Calculated results with some random noise added

fluorite CaF2, V_F–V_Ca by approximate DFT-HSE06 => (1-/2-) level's depth below the conduction band minimum 0.63 eV
baddeleyite-type HfO2, V_O–F_O by approximate DFT-HSE06 => (1-/2-) level's depth below the conduction band minimum 0.21 eV
w-AlN, Ge_Al–Ca_Al by approximate DFT-HSE06 => (0/2-) level's depth below the conduction band minimum 0.47 eV
cubic Sc2O3 [Ia-3], Mg_Sc–F_O by approximate DFT-HSE06 => (1+/0) level's depth below the conduction band minimum 5.06 eV
c-In2O3, Hf_In–C_O by approximate DFT-HSE06 (remark: the host may rearrange around C_O–Hf_In(+5); C_O–Hf_In(+5) may not be converged; C_O–Hf_In(+2) has rearranged away from the named sites) => (5+/2+) level's depth below the conduction band minimum 0.36 eV